Estimates for ideal, clean interfaces

Q: What does ML-predicted r2SCAN+rVV10 give for Pm-3m LaCd(100) on P-421m BaTe3(001) (remark: this method failed a lab check: work of separation)?
A: The work of separation is 2.6 J/m2.

Task: estimate the ML-predicted r2SCAN+rVV10 result for Fm-3m CoSi2(111) on P213 RhSi(111).
Answer: work of separation 3.96 J/m2

Q: What does ML-predicted r2SCAN+rVV10 give for a Fe (110)/B-terminated CuAl2-type Ta2B (001) stack (remark: this method has passed no lab check, and failed one on pairs that react)?
A: The work of separation is 4.94 J/m2.

Q: What does ML-predicted r2SCAN+rVV10 give for YAlO3 (110) covered by Cr3C (010) (remark: this method failed a lab check: work of separation)?
A: The work of separation is 2.5 J/m2.

Q: What does ML-predicted r2SCAN+rVV10 give for BAs (110) covered by cubic CdSe (110)?
A: The work of separation is 0.77 J/m2.

Q: What does ML-predicted r2SCAN+rVV10 give for a Zr (0001)/HfO2 (100) (polar orthorhombic hafnia type) stack (remark: this method failed a lab check: a work of adhesion's change between two substrates)?
A: The work of separation is 2.49 J/m2.

Q: What does ML-predicted r2SCAN+rVV10 give for P21/m TaSe3(001) on Fm-3m Rb2TeCl6(110) (remark: this method failed a lab check: work of separation)?
A: The work of separation is 0.23 J/m2.

Q: What does ML-predicted r2SCAN+rVV10 give for NaInSe2 (11-20) covered by Fe (110) (remark: this method failed a lab check: work of separation)?
A: The work of separation is 1.88 J/m2.

Q: What does ML-predicted r2SCAN+rVV10 give for cubic PbTiO3 (100) covered by AgGaSe2 (101)?
A: The work of separation is 0.43 J/m2.

Task: estimate the ML-predicted r2SCAN+rVV10 result for NiAl (110) covered by NiAs (10-10).
Answer: work of separation 1.84 J/m2

Task: estimate the ML-predicted r2SCAN+rVV10 result for Ta (110) covered by CoSn (10-10).
Answer: work of separation 3.81 J/m2

Task: estimate the ML-predicted r2SCAN+rVV10 result for CdGeAs2 (110) covered by In (001) (remark: this method failed a lab check: work of separation).
Answer: work of separation 0.86 J/m2

Task: estimate the ML-predicted r2SCAN+rVV10 result for rhombohedral InSe (0001) covered by GdAlO3 (110).
Answer: work of separation 0.32 J/m2

Q: What does ML-predicted r2SCAN+rVV10 give for ThOS (001) covered by MoSe2 (0001)?
A: The work of separation is 0.29 J/m2.

Task: estimate the ML-predicted r2SCAN+rVV10 result for Ni3Sn4 (001) covered by TiB2 (10-12).
Answer: work of separation 3.15 J/m2

Q: What does ML-predicted r2SCAN+rVV10 give for SnF3 (110) covered by AgGaTe2 (110)?
A: The work of separation is 0.36 J/m2.

Q: What does ML-predicted r2SCAN+rVV10 give for Ho (10-10) covered by YB4 (100)?
A: The work of separation is 2.98 J/m2.

Task: estimate the ML-predicted r2SCAN+rVV10 result for Cmcm Pd3S(001) on Fm-3m PtIn2(110).
Answer: work of separation 2.49 J/m2

Task: estimate the ML-predicted r2SCAN+rVV10 result for ZnCl2 (010) covered by Cd (0001) (remark: this method failed a lab check: work of separation).
Answer: work of separation 0.32 J/m2

Q: What does ML-predicted r2SCAN+rVV10 give for Ni3Si (100) covered by PtSi (100)?
A: The work of separation is 4.26 J/m2.

Task: estimate the ML-predicted r2SCAN+rVV10 result for AlNbO4 (20-1) covered by monoclinic MoO2 (10-1) (remark: this method failed a lab check: work of separation).
Answer: work of separation 0.84 J/m2

Task: estimate the ML-predicted r2SCAN+rVV10 result for MgAg (111) covered by ZrTe (10-10).
Answer: work of separation 1 J/m2

Q: What does ML-predicted r2SCAN+rVV10 give for Cu2ZnGeSe4 (101) covered by TiSe2 (0001) (remark: this method failed a lab check: work of separation)?
A: The work of separation is 0.28 J/m2.

Task: estimate the ML-predicted r2SCAN+rVV10 result for InP (110) covered by Pb (111) (remark: this method failed a lab check: work of separation).
Answer: work of separation 0.73 J/m2

Task: estimate the ML-predicted r2SCAN+rVV10 result for Ga2Te5 (100) covered by Zn3Mo2O9 (001).
Answer: work of separation 0.69 J/m2

Task: estimate the ML-predicted r2SCAN+rVV10 result for a K (110)/C40-type NbSi2 (0001) stack (remark: this method has passed no lab check, and failed one on pairs that react).
Answer: work of separation 0.93 J/m2

Task: estimate the ML-predicted r2SCAN+rVV10 result for BiAlO3 (11-20) covered by VRh3 (110) (remark: this method failed a lab check: work of separation).
Answer: work of separation 3.38 J/m2

Task: estimate the ML-predicted r2SCAN+rVV10 result for R-3m CaGa2As2(11-20) on Fm-3m PbSe(100).
Answer: work of separation 0.63 J/m2

Q: What does ML-predicted r2SCAN+rVV10 give for P63/mcm Hf5Ge3(0001) on Pm-3m LaMg(100)?
A: The work of separation is 2.38 J/m2.

Q: What does ML-predicted r2SCAN+rVV10 give for Nb (110) covered by CoGa3 (100)?
A: The work of separation is 3.69 J/m2.

Task: estimate the ML-predicted r2SCAN+rVV10 result for Nd2O3 (0001) covered by Hf5Ge3 (0001) (remark: this method failed a lab check: work of separation).
Answer: work of separation 1.91 J/m2

Task: estimate the ML-predicted r2SCAN+rVV10 result for K2PdCl4 (001) covered by Sr4P2O (001).
Answer: work of separation 0.85 J/m2